{"compound": "Ca2PdZn3Sb4", "space_group": "P-4m2", "method": "ML-r2SCAN+rVV10", "ρλ product along the best axis [×10⁻¹⁶ Ω m²]": 16.5}
{"compound": "SrZnCr2O8", "space_group": "P-3m1", "method": "ML-r2SCAN+U", "hole DOS mass mdh [m₀]": 3.88}
{"compound": "BaSr3La4Al4", "space_group": "Pnma", "method": "ML-r²SCAN", "F_vib(600 K) [meV atom⁻¹]": -226}
{"compound": "K5LiZn12BiP9", "space_group": "P4/mmm", "method": "ML-r²SCAN", "F_vib(200 K) [meV atom⁻¹]": 6.0}
{"compound": "PrMoZr11", "space_group": "Imm2", "method": "ML-r²SCAN", "remark": "4f moments left out", "spin polarization P at the Fermi energy [%]": 0}
{"compound": "CoNiGaAs", "space_group": "Pmn21", "method": "ML-r²SCAN", "unscreened free-carrier plasma energy ħω_p [eV]": 3.64}
{"compound": "La5In2N6", "space_group": "C2/m", "system": "(0 1 0) facet", "method": "ML-r²SCAN", "scalar surface stress ½ Tr f (positive if tensile) [N/m]": 0.83}
{"compound": "LaSbP2", "space_group": "Cm", "method": "ML-r²SCAN", "cohesion energy [eV/atom]": 4.23}
{"compound": "LaNiN3", "space_group": "C2/m", "method": "ML-r2SCAN shifted to the HSE06 gap", "birefringence at 589 nm": 1.78}
{"compound": "Cs2Ba3Ge10Se20", "space_group": "P3m1", "method": "ML-r2SCAN+rVV10", "electron mass m* in the basal (ab) plane [m₀]": 0.82}
{"compound": "C9H9PrN6O3", "space_group": "P6_3/m", "method": "ML-r2SCAN+rVV10", "Debye temperature [K]": 309}
{"compound": "CsSbO2", "space_group": "C2/c", "method": "ML-r2SCAN+rVV10", "F_vib(100 K) [meV atom⁻¹]": 38.4}